{"compound": "Pd (001)/HfC (001)", "method": "ML-r2SCAN+rVV10", "remark": "this method failed a lab check", "interfacial cleavage energy [J/m2]": 3.36}
{"compound": "Sn (100)/B-terminated TiB2 (0001)", "method": "ML-r2SCAN+rVV10", "remark": "this method failed a lab check", "interfacial cleavage energy [J/m2]": 2.27}